Estimated by a model fitted to DFT

- 4H-SiC, C-site Ca with an adjacent C vacancy carrying total charge 0: ML-predicted r2SCAN migration barrier 5.06 eV
- ZrO2, Mo interstitial in charge state +1, tetragonal: ML-estimated r2SCAN migration barrier 2.3 eV